# Values estimated by a neural network for possibly hypothetical materials

## orthorhombic Cs10Sr2Ni3Cl20 (cesium strontium nickel chloride) in #43
ML-r2SCAN+U results
hole mass: 22.0 m_e

## tetragonal Ca-Ta-Pd compound CaTaPd6 in #123
ML-r2SCAN, quasi-harmonic to first order results
mean linear thermal expansion at 300 K by r2SCAN: 11.8 10⁻⁶/K

## β-Al0.75Ga1.25O3/β-In0.5Ga1.5O3 on β-Ga2O3(001)
an ML model of a dielectric-dependent hybrid + SOC results
remark: this method failed a lab check
hole barrier from the first layer into the second: -0.18 eV

## a-Ga0.36Si0.21S0.43
ML-HSE06 hybrid DFT results
remark: a learned potential made the glass
estimated gap without tail states: 2.37 eV

## triclinic Ca14Fe14O39 (calcium iron oxide) in #1
ML-r2SCAN+U results
hole mass: 3.7 m_e

## W(110) on LiF(110) (rock salt structure)
ML-r2SCAN+rVV10 with HSE06 band edges results
electron barrier: 5.45 eV

## a-Si0.53Sr0.21Mg0.17Y0.09O1.575
ML-HSE06 hybrid DFT results
remark: a learned potential made the glass
estimated gap with tail states: 5.52 eV

## tetragonal Ti-V compound TiV7 in #123
ML-r2SCAN meta-GGA results
phonon-limited resistivity at 300 K: 58 μΩ cm

## orthorhombic CAs2 in #64, Va_C^0, C-rich
ML-r2SCAN meta-GGA results
formation energy: 1.99 eV

## rhombohedral Ag3SeI in #146
ML-r2SCAN meta-GGA results
remark: without LO-TO splitting
highest zone-center phonon frequency: 166 cm-1

## hexagonal CdSe (cadmium selenide) in #186, Se_Cd
ML-DD-RSH-CAM results
remark: further charges may be stable
transition level above valence band (+1/0): 0.77 eV

## trigonal GaCrSe3 (gallium chromium selenide) in #159, (10-10) slab
ML-r2SCAN+rVV10 results
ionization energy: 5.58 eV

## tetragonal Mg-Ta-Ir compound MgTa4Ir5 in #123
ML-r2SCAN meta-GGA results
bulk modulus: 252 GPa

## monoclinic Si5Ge3O16 in #5
ML-r2SCAN meta-GGA results
estimated band gap: 5.31 eV

## PbHfO3/LaAl0.5Y0.5O3 heterojunction, pseudomorphic on SrHf0.25Ti0.75O3(001)
an ML model of a dielectric-dependent hybrid + SOC results
remark: this method failed a lab check
electron barrier from the first layer into the second: 2.69 eV

## Mo2C on InAs(110)
ML-r2SCAN with HSE06 band edges results
remark: this method failed a lab check
electron barrier: -0.57 eV

## IrOsSbTeSeS in Pc, Os migration by the vacancy mechanism, charge: 1, path: the easiest
ML-r2SCAN on a learned potential's paths results
migration barrier: 3.35 eV

## GdBiTeO6 in P-31c, Bi and Te on each other's sites, charge: 0
ML-r2SCAN+U results
energy to exchange two nearby atoms: 2.54 eV

## orthorhombic Sr3VO5 (strontium vanadium oxide) in #54
ML-r2SCAN meta-GGA results
remark: without LO-TO splitting
highest zone-center phonon frequency: 778 cm-1

## orthorhombic Y3Bi11Te14S10 in #19
ML-r2SCAN meta-GGA results
mean lattice thermal conductivity with one isotope of each element at 300 K by the Boltzmann equation in r2SCAN: 0.63 W/(m K)

## orthorhombic Y-Mg compound Y3Mg4 in #63, one magnesium and one yttrium atom with their lattice sites swapped, charge: 0
ML-r2SCAN meta-GGA results
energy to exchange two nearby atoms: 0.61 eV

## monoclinic Li2CaSiSe4 in #5
ML-r2SCAN meta-GGA results
mean electron effective mass: 0.53 m_e

## triclinic Pb12O17 (lead oxide) in #1
ML-PBEsol+U results
static dielectric constant: 25.7

## amorphous SiO2/HfO2 with a mixed-oxide dipole layer (75% Ca, 25% Ba)
ML-r2SCAN meta-GGA results
remark: a learned potential made the glass; this method failed a lab check; the HfO2 is largely crystalline
threshold shift: -1.045 V